Machine-learning estimates, not calculations

estimated r2SCAN meta-GGA gives Lu migration by the vacancy mechanism in HfO2 (Pca21) (polar orthorhombic, on Hf's site, paired with a vacancy of Hf, charge -5) a migration barrier of 2.93 eV. ML-predicted HSE06 hybrid DFT gives Mo hopping between interstitial positions in rutile germanium dioxide (P4_2/mnm) (1+ charge state) a migration barrier of 1.52 eV.